Surrogate-model predictions

At the estimated HSE06 hybrid DFT level, a pair made of an In-for-Ga substitution and F at an interstitial site (In_Ga–F_i) in AsGa (remark: shallow levels aren't counted) shows a (1+/1−) defect level above the top of the valence band of 0.17 eV.

At the ML-HSE06 hybrid DFT level, a pair made of a Si-for-Zr substitution and Na at an interstitial site (Si_Zr–Na_i) in monoclinic O2Zr (space group P2_1/c, monoclinic) shows a pairing energy (Si_Zr[2−] + Na_i[1+] → (Si_Zr–Na_i)[1−], energy released on pairing) of 1.17 eV.

At the ML-predicted HSE06 hybrid DFT level, Fe on Hf's site next to La on Hf's site in monoclinic HfO2 (space group P21/c) shows a pairing energy (Fe_Hf[1+] + La_Hf[0] → (Fe_Hf–La_Hf)[1+], energy released on pairing) of 0.71 eV.

According to ML-predicted HSE06 hybrid DFT, a pair made of an Ag-for-Al substitution and a C-for-Al substitution (Ag_Al–C_Al) in α-Al2O3 (space group R-3c, rhombohedral) has a pairing energy (Ag_Al[2−] + C_Al[3−] → (Ag_Al–C_Al)[5−], energy released on pairing) of -1.02 eV.

At the ML-HSE06 hybrid DFT level, I on O's site next to Sn on Ge's site in alpha-quartz GeO2 (space group P3121) shows a pairing energy (I_O[0] + Sn_Ge[0] → (I_O–Sn_Ge)[0], energy released on pairing) of 0.39 eV.

At the surrogate r2SCAN meta-GGA level, Re migration by the interstitial mechanism in SiC (space group P63mc) (4H, charge +3) shows a migration barrier of 2.86 eV.

At the ML-HSE06 hybrid DFT level, a pair made of a vacant O site and H at an interstitial site (Va_O–H_i) in alpha-quartz O2Si (space group P3_221, trigonal) shows a pairing energy (neutral pair from neutral constituents, energy released on pairing) of 1.08 eV.

At the surrogate HSE06 hybrid DFT level, a pair made of a C-for-N substitution and a Mg-for-B substitution (C_N–Mg_B) in c-BN shows a pairing energy (C_N[1−] + Mg_B[1−] → (C_N–Mg_B)[2−], energy released on pairing) of -1.83 eV.